Estimated by a model fitted to DFT

ML-r²SCAN+rVV10 gives Pm-3m MgAg(100) on R-3m Ba2PCl(10-14) (remark: this method failed a lab check: work of separation) a work of separation of 0.88 J m-2.
ML-r²SCAN+rVV10 gives a film of Mo3Ge(100) (Pm-3n) on V3Ge(100) (Pm-3n) a work of separation of 4.93 J m-2.
ML-r²SCAN+rVV10 predicts that Pb(111) on TeO2(101) (paratellurite structure) (remark: this method failed a lab check: a work of adhesion's change between two substrates) has a work of separation of 0.36 J m-2.
ML-r²SCAN+rVV10 predicts that a film of C(100) (Fd-3m) on CaWO4(001) (I4_1/a) has a work of separation of 1.25 J m-2.
ML-r²SCAN+rVV10 predicts that a film of Tm(10-11) (P6_3/mmc) on Rb2SnCl6(111) (Fm-3m) (remark: this method failed a lab check: work of separation) has a work of separation of 2.16 J m-2.
ML-r²SCAN+rVV10 gives a film of NdSe(100) (Fm-3m) on TiRu(100) (Pm-3m) a work of separation of 2.78 J m-2.
ML-r²SCAN+rVV10 gives a film of YNbO4(010) (C2/c) on BiGaO3(010) (Pcca) a work of separation of 0.27 J m-2.
ML-r²SCAN+rVV10 predicts that a film of NiSb2(110) (Pnnm) on BaTiO3(110) (P4mm) (remark: this method failed a lab check: work of separation) has a work of separation of 0.81 J m-2.
ML-r²SCAN+rVV10 predicts that C2/m TiO(001) on P63/mmc Pt2Si3(0001) has a work of separation of 2.39 J m-2.
ML-r²SCAN+rVV10 gives a film of PdF4(010) (Fdd2) on RhF3(01-12) (R-3c) a work of separation of 1.51 J m-2.
ML-r²SCAN+rVV10 gives a film of NbAs2(20-1) (C2/m) on TiN(100) (Fm-3m) a work of separation of 1.41 J m-2.
ML-r²SCAN+rVV10 predicts that a film of LiNbO2(0001) (P6_3/mmc) on Rb2Se(111) (Fm-3m) has a work of separation of 0.88 J m-2.
ML-r²SCAN+rVV10 predicts that a film of Pt5Se4(001) (P2_1/c) on Ba2NF(10-14) (R-3m) (remark: this method failed a lab check: work of separation) has a work of separation of 1.42 J m-2.
ML-r²SCAN+rVV10 gives I4122 CdAs2(100) on Fm-3m ThO2(111) a work of separation of 0.48 J m-2.
ML-r²SCAN+rVV10 gives a film of Cr(110) (Im-3m) on Gd2BiO2(001) (I4/mmm) a work of separation of 2.73 J m-2.
ML-r²SCAN+rVV10 gives P4/mmm TiAl(110) on P42/mnm MgF2(110) (remark: this method failed a lab check: work of separation) a work of separation of 0.64 J m-2.
ML-r²SCAN+rVV10 predicts that a film of CoSi2(111) (Fm-3m) on YGe3(010) (Cmcm) has a work of separation of 2.59 J m-2.
ML-r²SCAN+rVV10 predicts that a film of CuAl(001) (C2/m) on Pd2B(010) (Pnnm) has a work of separation of 2.79 J m-2.
ML-r²SCAN+rVV10 gives a film of TiAl(001) (P4/mmm) on MoN(11-20) (P6_3mc) a work of separation of 5.06 J m-2.
ML-r²SCAN+rVV10 gives a film of ZrSiS(001) (P4/nmm) on SrF2(111) (Fm-3m) (remark: this method failed a lab check: work of separation) a work of separation of 0.39 J m-2.
ML-r²SCAN+rVV10 gives a film of HfRu(110) (Pm-3m) on Cu3Ge(100) (Pmmn) a work of separation of 3.56 J m-2.
ML-r²SCAN+rVV10 predicts that a film of TiSi2(010) (Fddd) on TiO(20-1) (C2/m) has a work of separation of 2.3 J m-2.
ML-r²SCAN+rVV10 gives a film of Ru(0001) (P6_3/mmc) on RuAl(100) (Pm-3m) a work of separation of 5.24 J m-2.
ML-r²SCAN+rVV10 predicts that Fm-3m Rh2P(100) on I4/mcm Ta2B(001) has a work of separation of 6.13 J m-2.
ML-r²SCAN+rVV10 gives Fd-3m LaRh2(100) on Fm-3m NaCl(100) (remark: this method failed a lab check: work of separation) a work of separation of 0.61 J m-2.
ML-r²SCAN+rVV10 predicts that a film of VIr3(100) (Pm-3m) on Bi2O2Se(101) (I4/mmm) (remark: this method failed a lab check: work of separation) has a work of separation of 2.63 J m-2.
ML-r²SCAN+rVV10 gives a film of Co2Si(100) (Pnma) on AuSn(10-11) (P6_3/mmc) a work of separation of 2.96 J m-2.
ML-r²SCAN+rVV10 predicts that a film of YAg(110) (Pm-3m) on LaAlO3(110) (Pm-3m) (remark: this method failed a lab check: work of separation) has a work of separation of 2.24 J m-2.
ML-r²SCAN+rVV10 gives a film of La(0001) (P6_3/mmc) on SrMg2N2(0001) (P-3m1) (remark: this method failed a lab check: work of separation) a work of separation of 1.29 J m-2.
ML-r²SCAN+rVV10 gives a film of TaN(11-20) (P-62m) on MoSi2(001) (I4/mmm) a work of separation of 2.15 J m-2.
ML-r²SCAN+rVV10 predicts that a film of WP2(021) (Cmc2_1) on Mg(10-11) (P6_3/mmc) has a work of separation of 1.95 J m-2.
ML-r²SCAN+rVV10 predicts that P6/mmm ZrB2(11-20) on Pm-3m YbHg(110) has a work of separation of 2.36 J m-2.